Learned estimates of DFT results for materials that may not exist (not first-principles results).

Compound & Space group & Case & Functional & Median lifetime of the phonons responsible for heat conduction [ps] \\
\hline
Zn2Co3RhS8 & #1 & at 300 K & ML-r²SCAN & 47 \\
Ag2MgThS4 & P-1 & at 300 K & ML-r²SCAN & 3.60 \\
Ba2LaInS5 & #2 & at 300 K & ML-r2SCAN+rVV10 & 11.1 \\
Ga2VCl8 & #15 & at 300 K & ML-r2SCAN+U+rVV10 & 6.7 \\
Mg6Zn2NiO9 & #164 & at 300 K & ML-r²SCAN & 7.3 \\
Cd2B2Se5 & #164 & at 300 K & ML-r2SCAN+rVV10 & 6.8 \\
WOF3 & P212121 & at 300 K & ML-r2SCAN+U & 7.3 \\
Mg2In2Se5 & #164 & at 300 K & ML-r2SCAN+rVV10 & 13.0 \\